crystal & theory & remark & n-type Schottky barrier [eV] \\
\hline
CoSn2 contact to Ge (110) & ML-r²SCAN with HSE06 band edges & this method failed a lab check & 0.6 \\
TaPt3 contact to AlGaAs2 (110) & ML-r²SCAN with HSE06 band edges & this method failed a lab check & 0.9 \\
Lu3Si5 contact to In2AsP (001) & ML-r²SCAN with HSE06 band edges & this method failed a lab check & -0.3 \\
CuGa2 contact to 3C-SiC (110) & ML-r²SCAN with HSE06 band edges & this method failed a lab check & 0.7 \\
Nb3Rh contact to Ge (111) & ML-r²SCAN with HSE06 band edges & this method failed a lab check & 0.5 \\
V3Si on BAs(001) & ML-r²SCAN with HSE06 band edges & this method failed a lab check & 1.1 \\
LaSe contact to ZnO (000-1) & ML-r²SCAN with HSE06 band edges & this method failed a lab check & 0.3 \\
NiSi2 contact to ZnO (10-10) & ML-r²SCAN with HSE06 band edges & this method failed a lab check & -0.1 \\
NiSi2 contact to Ge (001) & ML-r²SCAN with HSE06 band edges & this method failed a lab check & 0.6 \\
ScNi2Ga contact to c-BN (110) & ML-r²SCAN with HSE06 band edges & this method failed a lab check & 2.8 \\
ReB2 contact to H-terminated diamond (110) & ML-r²SCAN with HSE06 band edges & this method failed a lab check & 4.9 \\
EuSi2 contact to Si (001), with Sb segregation & ML-r²SCAN with HSE06 band edges & this method failed a lab check & 0.4 \\
LaPd5 contact to CdSe (10-10) & ML-r²SCAN with HSE06 band edges & this method failed a lab check & -0.2 \\
Hf5Sn3 contact to SiGe (001) & ML-r²SCAN with HSE06 band edges & this method failed a lab check & 0.6 \\
VIr contact to c-BN (001) & ML-r²SCAN with HSE06 band edges & this method failed a lab check & 3.4 \\
Rh2Si contact to AlGaN2 (0001) & ML-r²SCAN with HSE06 band edges & this method failed a lab check & 2.0 \\
TiFe2Ga contact to 4H-SiC (000-1) & ML-r²SCAN with HSE06 band edges & this method failed a lab check & 1.3 \\
Hf5Ge3 contact to 3C-SiC (001) & ML-r²SCAN with HSE06 band edges & this method failed a lab check & 0.5 \\
V3Si contact to c-BN (001) & ML-r²SCAN with HSE06 band edges & this method failed a lab check & 3.2 \\
TiNiGa contact to AlGaN2 (0001) & ML-r²SCAN with HSE06 band edges & this method failed a lab check & 1.2 \\
Yb contact to ZnO (0001) & ML-r²SCAN with HSE06 band edges & this method failed a lab check & -0.1 \\
RhPb contact to O-terminated diamond (001) & ML-r²SCAN with HSE06 band edges & this method failed a lab check & 3.0 \\
PtIn2 on AlSb(001) & ML-r²SCAN with HSE06 band edges & this method failed a lab check & 1.0 \\
Pd3Sn contact to β-Ga2O3 (001) & ML-r²SCAN with HSE06 band edges & this method failed a lab check & 1.2 \\